# A fitted model's guesses for known or invented materials (not first-principles results)

At the ML-DFT (r2SCAN) level, the (02-21) surface of OsPt7OSi3 (space group R3m) shows a surface energy γ of 1.77 J/m2.
At the ML-DFT (r2SCAN) level, the (110) surface of O3Sb (space group P42/n) shows a surface energy γ of 0.48 J/m2.
At the ML-DFT (r2SCAN) level, the (100) surface of SrIn2Sb2O9 (space group Cmc21) shows a surface energy γ of 1.20 J/m2.
At the ML-DFT (r2SCAN) level, Hf<sub>3</sub>Co<sub>4</sub>Si(001) surface (space group I4/mmm) shows a surface energy γ of 2.48 J/m2.
At the ML-DFT (r2SCAN) level, the (100) surface of Cs2NaTbHF5 (space group Amm2) shows a surface energy γ of 0.31 J/m2.
At the ML-r2SCAN+rVV10 level, CsLiS<sub>2</sub>Se(011) surface (space group C2/c) shows a surface energy γ of 0.28 J/m2.
According to ML-DFT (r2SCAN), ScWO<sub>4</sub>(001) surface (space group C2/m) has a surface energy γ of 1.04 J/m2.
According to ML-r2SCAN+D4, the (001) surface of HfNbTe (space group P4/nmm) has a surface energy γ of 0.19 J/m2.
According to ML-DFT (r2SCAN), the (001) surface of Ba3YTa3In5O10 (space group P4/mmm) has a surface energy γ of 0.48 J/m2.
At the ML-r2SCAN+rVV10 level, the (021) surface of Ti3Se (space group Cmcm) shows a surface energy γ of 1.84 J/m2.
At the ML-DFT (r2SCAN) level, V<sub>5</sub>Ga<sub>3</sub>(101) surface (space group I4/mcm) shows a surface energy γ of 2.03 J/m2.
At the ML-r2SCAN+rVV10 level, Ta<sub>2</sub>PtS<sub>6</sub>(010) surface (space group Cc) shows a surface energy γ of 0.78 J/m2.
At the ML-r2SCAN+rVV10 level, the (33-1) surface of NbWTe4 (space group Cc) shows a surface energy γ of 0.45 J/m2.
According to ML-DFT (PBEsol), Hf<sub>2</sub>Zr<sub>3</sub>TiSb<sub>12</sub>Se<sub>6</sub>(02-21) surface (space group R-3m) has a surface energy γ of 0.53 J/m2.
At the ML-DFT (r2SCAN) level, Cs<sub>3</sub>Ir<sub>2</sub>H<sub>9</sub>(10-10) surface (space group P6<sub>3</sub>/mmc) shows a surface energy γ of 0.13 J/m2.
According to ML-DFT (r2SCAN), the (101) surface of TaFe2 (space group I4/mmm) has a surface energy γ of 2.91 J/m2.